However they are worded, all statements below give machine-learned estimates of the named method's results, not calculations or measurements. Some random noise has been added.

When Ni in an interstitial position next to C in an interstitial position in silicon-I is treated with ML-estimated hybrid DFT (HSE06), the binding energy (positive if they attract) (between neutral defects) is about 1.51 eV.
Entry for beryllium at a site normally held by Si at the interface of LaB₆ on Si(001) (remark: an idealized interface): ML-estimated DFT (r2SCAN) interfacial segregation energy (energy at the preferred interface site, taking the semiconductor interior as zero) = -1.96 eV.
Density functional theory with ML-estimated DFT (r2SCAN) puts the relaxed work of separation (cost per unit area of detaching the film, with the impurity on the more favourable face) for the Ti(0001)/Ga-terminated Ti₂GaC(0001) interface after the addition of nitrogen impurities at 1.8e14 cm⁻² (remark: not checked against measurements) at 3.8 J m-2.
What does ML-estimated hybrid DFT (HSE06) give for the binding energy of the complex (neutral defects, positive if bound) of the Cl_{O}-Scᵢ associate in rutile germania (P4₂/mnm)? -0.8 eV.
Note that the ML-estimated DFT (r2SCAN) relaxed separation work (lower of the values for leaving the impurity on the film or on the substrate) for Ru(0001) deposited over 2.6 atoms of nitrogen per square nanometre on tetragonal zirconia-structured HfO₂(001) (remark: not checked against measurements) is about 1.00 J m-2.
Evaluating the binding energy (positive if they attract) (between neutral defects) for a N substitutional on O next to F in an interstitial position in ordered Hf0.5Zr0.5O2 (Pc, compositionally ordered alloy) with ML-estimated hybrid DFT (HSE06) gives 0.32 eV.
With ML-estimated DFT (r2SCAN), the segregation energy (negative when the best interface site is more stable than a site inside the semiconductor) for an interstitial tungsten atom at the interface of Na on Si(110) (remark: an idealized interface) is -1.67 eV.
For the work of separation for α-cristobalite-structured SiO₂(111) coated with Ag(001), with fluorine at a coverage of 2/3 ML at the boundary (remark: this method failed a lab check: a work of adhesion's change between two substrates), the ML-estimated r2SCAN+rVV10 value is about 0.95 J m-2.
When an extra carbon atom between lattice sites at the interface of Si(001) with an overlayer of a-Ho₂Si₂O₇ (remark: an idealized interface; a learned potential made the glass) is treated with ML-estimated DFT (r2SCAN), the segregation energy (energy change on moving the dopant from inside the semiconductor to its most stable interface site) is -0.47 eV.
Here the E_bind (positive means attraction) for neutral defects for interstitial N next to interstitial Ru in cubic Y2O3 (Ia-3) is given by ML-estimated hybrid DFT (HSE06) as about 4.36 eV.
When a film of In(101) on TaN-terminated Ta₂N(1̄21̄1) with hydrogen at a dose of 2.9e14 cm^-2 at the interface (remark: this method has passed no lab check, and failed one on pairs that react) is treated with ML-estimated r2SCAN+rVV10, the work of separation is 2.1 J m-2.
Note on a pair made of a cadmium atom occupying a germanium lattice site and a cobalt atom occupying a silicon lattice site in zinc-blende SiGe (ordered alloy): pair binding energy (neutral defects, energy released on pairing) with ML-estimated hybrid DFT (HSE06) is 0.6 eV.
In the ML-estimated hybrid DFT (HSE06) description of the O_i-Mg_Si complex in zinc-blende SiGe (an ordered alloy), the E_b for neutral pair from neutral constituents (positive = bound) is 0.6 eV.
The ML-estimated DFT (r2SCAN) data give the bulk-to-interface segregation energy for the Cl_i defect at the interface of SiGe(001) with an overlayer of a-SiO₁.₂₂N₀.₅₂ (remark: an idealized interface; a learned potential made the glass) as -2.8 eV.
In the case of gallium on the Ge sublattice at the plane of contact between Os and Ge(111) (remark: an idealized interface), the minimum segregation energy (interface minus semiconductor interior, at the most favourable site) from ML-estimated DFT (r2SCAN) is -0.7 eV.
Our ML-estimated hybrid DFT (HSE06) estimate of the binding energy of the complex (energy cost of separating the pair) for neutral defects for Mg on Ge's site next to Mo on Ge's site in diamond-cubic Ge (Fd-3m) is about 1.0 eV.
For a system consisting of the Cu(Al)–Ni(Al) pair in zinc-blende aluminium arsenide, the ML-estimated hybrid DFT (HSE06) binding energy (positive if they attract) (between neutral defects) is about 0.2 eV.
